Machine-learning estimates, not calculations

Q: What does surrogate r2SCAN+rVV10 give for TaN(100) [Fm-3m] on a ZrS3(001) [P21/m] substrate (remark: this method failed a lab check: work of separation)?
A: The work of separation is 1.41 J/m².

Q: What does surrogate r2SCAN+rVV10 give for Na(110) on SnO2(100) (rutile structure) (remark: this method failed a lab check: a work of adhesion's change between two substrates)?
A: The work of separation is 1.56 J/m².

Q: What does surrogate r2SCAN+rVV10 give for P4/mmm NbIr(100) on Pm-3m Ti3InN(111)?
A: The work of separation is 5.01 J/m².

Q: What does surrogate r2SCAN+rVV10 give for SrPd2(110) [Fd-3m] on a CsPbBr3(010) [Pnma] substrate (remark: this method failed a lab check: work of separation)?
A: The work of separation is 1.15 J/m².

Q: What does surrogate r2SCAN+rVV10 give for Nb(110) [Im-3m] on a MoO2(100) [P42/mnm] substrate?
A: The work of separation is 3.31 J/m².

Q: What does surrogate r2SCAN+rVV10 give for Ni(100) [Fm-3m] on a TiTc(100) [Pm-3m] substrate?
A: The work of separation is 4.61 J/m².

Q: What does surrogate r2SCAN+rVV10 give for Cmcm CrB(010) on Fm-3m PaN(111)?
A: The work of separation is 4.79 J/m².

Task: estimate the surrogate r2SCAN+rVV10 result for Sn(110) [I41/amd] on a KSnAs(10-10) [P63mc] substrate (remark: this method failed a lab check: work of separation).
Answer: work of separation 0.65 J/m²

Task: estimate the surrogate r2SCAN+rVV10 result for In(110) [I4/mmm] on an InPS4(100) [I-4] substrate (remark: this method failed a lab check: work of separation).
Answer: work of separation 0.57 J/m²

Q: What does surrogate r2SCAN+rVV10 give for Co(10-11) [P63/mmc] on a Ti2O3(0001) [R-3c] substrate?
A: The work of separation is 2.58 J/m².

Q: What does surrogate r2SCAN+rVV10 give for I4/mcm TiSb2(110) on C2/m NbTe2(20-1)?
A: The work of separation is 0.76 J/m².

Task: estimate the surrogate r2SCAN+rVV10 result for Pm-3m ZrRh3(100) on P63/mmc RhTe(10-11).
Answer: work of separation 3.08 J/m²

Q: What does surrogate r2SCAN+rVV10 give for Bi2OS2(001) [P4/nmm] on a RbNdS2(10-11) [R-3m] substrate?
A: The work of separation is 0.28 J/m².

Task: estimate the surrogate r2SCAN+rVV10 result for R-3m Ti8C5(01-15) on P63mc AlN(10-10) (remark: this method failed a lab check: work of separation).
Answer: work of separation 3.07 J/m²

Q: What does surrogate r2SCAN+rVV10 give for Fm-3m VN(100) on Pm-3m FeCo(110)?
A: The work of separation is 3.11 J/m².

Task: estimate the surrogate r2SCAN+rVV10 result for YCu5(10-10) [P6/mmm] on a NbPd3(001) [I4/mmm] substrate.
Answer: work of separation 3.5 J/m²

Q: What does surrogate r2SCAN+rVV10 give for the interface between Pt3Sn(111) and VN(001) (remark: this method has passed no lab check, and failed one on pairs that react)?
A: The work of separation is 1.73 J/m².

Q: What does surrogate r2SCAN+rVV10 give for Y5Ge3(0001) [P63/mcm] on a PdCoO2(01-15) [R-3m] substrate?
A: The work of separation is 4 J/m².

Task: estimate the surrogate r2SCAN+rVV10 result for P-3m1 Sb2Te(0001) on P4/nmm CuMnAs(100).
Answer: work of separation 1.11 J/m²

Q: What does surrogate r2SCAN+rVV10 give for the interface between Pt(001) and VC(110) (remark: this method has passed no lab check, and failed one on pairs that react)?
A: The work of separation is 4.73 J/m².

Q: What does surrogate r2SCAN+rVV10 give for PtSn2(110) [Fm-3m] on a ScRh3(110) [Pm-3m] substrate?
A: The work of separation is 3.03 J/m².

Q: What does surrogate r2SCAN+rVV10 give for the interface between Ni(001) and YVO4(110) (remark: this method failed a lab check: a work of adhesion's change between two substrates)?
A: The work of separation is 1.42 J/m².

Q: What does surrogate r2SCAN+rVV10 give for Fm-3m HgPo(100) on Fddd TiGe2(010)?
A: The work of separation is 1.18 J/m².

Q: What does surrogate r2SCAN+rVV10 give for Ag(100) [Fm-3m] on a WS2(0001) [P63/mmc] substrate (remark: this method failed a lab check: work of separation)?
A: The work of separation is 0.76 J/m².

Task: estimate the surrogate r2SCAN+rVV10 result for Fd-3m HfMo2(111) on P63/mmc BaAgP(0001) (remark: this method failed a lab check: work of separation).
Answer: work of separation 1.71 J/m²

Q: What does surrogate r2SCAN+rVV10 give for Ti3B4(001) [Immm] on a Ta2N(0001) [P-31m] substrate?
A: The work of separation is 4.16 J/m².

Task: estimate the surrogate r2SCAN+rVV10 result for Fm-3m VN(100) on I-43d Sc4C3(110) (remark: this method failed a lab check: work of separation).
Answer: work of separation 2.39 J/m²

Q: What does surrogate r2SCAN+rVV10 give for Sc(0001) on Pt-ended PtCoO2(0001) (delafossite structure) (remark: this method has passed no lab check, and failed one on pairs that react)?
A: The work of separation is 7.01 J/m².

Task: estimate the surrogate r2SCAN+rVV10 result for the interface between Li(110) and baddeleyite-type ZrO2(111) (remark: this method failed a lab check: a work of adhesion's change between two substrates).
Answer: work of separation 1.18 J/m²

Q: What does surrogate r2SCAN+rVV10 give for Pm-3m Pd3Sn(110) on Fd-3m LaRu2(100)?
A: The work of separation is 3.58 J/m².

Q: What does surrogate r2SCAN+rVV10 give for AlInAs2(100) [P-4m2] [zincblende (110)] on an AlInP2(100) [P-4m2] [zincblende (110)] substrate?
A: The work of separation is 2.09 J/m².

Task: estimate the surrogate r2SCAN+rVV10 result for P21/m TaSe3(001) on Fm-3m Cs2PtCl6(110) (remark: this method failed a lab check: work of separation).
Answer: work of separation 0.22 J/m²